Within ML-r2SCAN+rVV10 with HSE06 band edges, Mg(0001) on Hf-ended SrHfO3(101) (orthorhombic perovskite structure) is found to have an n-type barrier height of 1.57 eV.
Within ML-r2SCAN+rVV10 with HSE06 band edges, Ga(010) on YOF(0001) (rhombohedral oxyfluoride structure) is found to have an n-type barrier height of 3.15 eV.
TiN(001) deposited on AlPO₄(10−12) was studied in ML-r2SCAN+rVV10 with HSE06 band edges, where its n-type barrier height equals 1.58 eV.
Within ML-r2SCAN+rVV10 with HSE06 band edges, Cu₃Au(111) deposited on Nb₂O₅(100) is found to have an n-type barrier height of 0.33 eV.
Within ML-r2SCAN+rVV10 with HSE06 band edges, Pt(001) deposited on SrF₂(110) is found to have an n-type barrier height of 4.99 eV.
Within ML-r2SCAN+rVV10 with HSE06 band edges, RuAl(110) deposited on Hf-terminated SrHfO₃(101) is found to have an n-type barrier height of 2.67 eV.
Ag(001) on LiNbO3(11−20) (lithium niobate structure) was studied in ML-r2SCAN+rVV10 with HSE06 band edges, where its n-type barrier height equals 0.69 eV.
Ni(001) deposited on Ta₃N₅(110) was studied in ML-r2SCAN+rVV10 with HSE06 band edges, where its n-type barrier height equals 0.52 eV.